At the ML-HSE06+SOC level, the interface of InxGa1−xAs (x = 0.3125) with In0.1875Al0.8125As0.75Sb0.25, strained to GaSb (001) (remark: this method failed a lab check) shows a VBO (first layer relative to the second layer) of 0.25 eV.
At the ML-HSE06+SOC level, the interface of GaAs1−xPx (x = 0.75) with GaAs, strained to GaAs (001) (remark: this method failed a lab check) shows a VBO (first layer relative to the second layer) of -0.20 eV.
According to ML-HSE06+SOC, MgSe0.0625Te0.9375/InSb on CdSe0.1875Te0.8125(110) (remark: this method failed a lab check) has a VBO (first layer relative to the second layer) of -1.59 eV.
According to ML-HSE06+SOC, the interface of AlxGa1−xN (x = 0.125) with InxAl1−xN (x = 0.25), strained to GaN (10−10) (remark: this method failed a lab check) has a VBO (first layer relative to the second layer) of 0.13 eV.